# Predictions of a model fitted to DFT for possibly hypothetical materials (not first-principles results)

crystal; symmetry; functional; hole effective mass m_p* [m0]
RbCd7AgSb2Cl10; P21/m; ML-r2SCAN+rVV10; 0.83
Cs3AcF6; C2/m; ML-r²SCAN; 4.8
Hg6H5C5N4Cl5; P41; ML-r2SCAN+rVV10; 2.71
aluminium tetraoxycarbide (Al4CO4); Cmc21; ML-r²SCAN; 6.9
K6SrCl8; Fm-3m; ML-r2SCAN+rVV10; 7.5
B8H6BrNS; P212121; ML-r2SCAN+rVV10; 7.8
TaVO5; Cc; ML-r²SCAN; 2.83
Cs2SrCaF6; P4/mmm; ML-r²SCAN; 4.4
Hf2SnO6; P-1; ML-r2SCAN+rVV10; 2.66
Cs2Zn3F8; P-3c1; ML-r²SCAN; 7.5
Zn4Be3Si3O13; R3; ML-r²SCAN; 5.1
FrNiI3; I4/mmm; ML-r2SCAN+U+rVV10; 1.13
C13H20O3; P1; ML-r²SCAN; 12.0
Li2SnGeO4; Pc; ML-r2SCAN+U; 1.94
SrYAgTe2S; Cmcm; ML-r2SCAN+rVV10; 0.55
RbPrCdS3; R-3m; ML-r2SCAN+rVV10; 1.42